crystal	symmetry	case	method	remark	result
1L PtSe$_{2}$/Zn(0001)	-	-	ML-r²SCAN+rVV10 with HSE06 band edges	this method failed a lab check	electron barrier 0.61 eV
Mo$_{2}$NaKO$_{4}$	C2/m	-	ML-PBEsol+U	-	static permittivity 9.8
AgSbO$_{3}$/YInO$_{3}$ heterojunction, pseudomorphic on PbSnO$_{3}$(001)	-	-	an ML model of a dielectric-dependent hybrid + spin-orbit coupling	this method failed a lab check	electron barrier from the first layer into the second 3.15 eV
Ga$_{3}$Sb$_{2}$P	Cc	temperature: 300	ML-r²SCAN+rVV10	-	mean lattice thermal conductivity with one isotope of each element at 300 K by the Boltzmann equation in r2SCAN 22.1 W/(m K)
Sn$_{2}$Li$_{2}$Se$_{3}$	C2/m	-	ML-DFT-r2SCAN	-	predicted band gap 0.55 eV
NiSi/CdS(10$\bar{1}$0)	-	-	ML-DFT-r2SCAN	-	interface energy 1.43 J/m²
Ti3MnC4	Cmmm	-	ML-DFT-r2SCAN	-	predicted band gap 0.00 eV
Y5Zn3Ga3Ni6	P2/m	-	ML-DFT-r2SCAN	-	plasma frequency 3.35 eV
HfGa$_{2}$ZnS$_{6}$	C2/c	-	ML-r²SCAN+rVV10	-	hole mass 1.03 m_e
CsNaOs2O8	P-3m1	-	ML-DFT-r2SCAN	-	electronic permittivity by r2SCAN 2.81
In0.5625Ga0.4375P/Al0.625Ga0.375As0.4375Sb0.5625 on InP(001)	-	-	ML-HSE06 + spin-orbit coupling	this method failed a lab check	hole barrier from the first layer into the second -0.48 eV
Hg$_{4}$Nb$_{4}$Zn	I4/m	-	ML-DFT-r2SCAN	-	resistivity at 300 K 48 μΩ cm
Zr5Ga3	P63/mcm	-	ML-DFT-r2SCAN	-	resistivity at 300 K 115 μΩ cm
1L antimonene/AuAl$_{2}$(111)	-	-	ML-r²SCAN+rVV10 with HSE06 band edges	this method failed a lab check	electron barrier 0.73 eV
MgCd7Te8	F-43m	Cr on Mg's site, in the growth that favours it most	ML-r²SCAN+rVV10 with HSE06 band edges	further charges may be stable	formation energy with Fermi level in mid gap 0.84 eV
BaCa$_{2}$O$_{4}$ (11$\bar{2}$0)	R$\bar{3}$	-	ML-DFT-r2SCAN	-	surface energy 0.70 J/m²
MoCuP$_{2}$S$_{6}$	Pc	-	ML-r²SCAN+rVV10	-	shear modulus 19.5 GPa
ordered ZrSb$_{0.5}$P$_{0.5}$ (10$\bar{1}$4)	R$\bar{3}$m	-	ML-DFT-r2SCAN	-	work function 3.90 eV
Mg$_{2}$Lu$_{2}$O$_{5}$ (001)	Cmcm	-	ML-DFT-r2SCAN	-	surface energy 1.23 J/m²
ordered GaSb$_{0.125}$P$_{0.875}$	F$\bar{4}$3m	vacancy on the P sublattice	ML-r²SCAN with HSE06 band edges	further charges may be stable	transition level above valence band (0/-1) 0.85 eV
In$_{3}$Au$_{7}$Pd$_{8}$ (001)	Amm2	-	ML-r²SCAN+rVV10	-	work function 5.06 eV
CdTi$_{2}$MgK$_{4}$O$_{8}$	R3	-	ML-DFT-HSE06	-	predicted band gap 5.02 eV
Sr$_{5}$Ti$_{3}$Si$_{16}$Bi$_{28}$ (110)	P$\bar{4}$3m	-	ML-DFT-r2SCAN	-	surface energy 0.42 J/m²
Fe$_{4}$Cr$_{7}$Y$_{2}$Si$_{7}$	I4/mmm	-	ML-DFT-r2SCAN	-	resistivity at 300 K 107 μΩ cm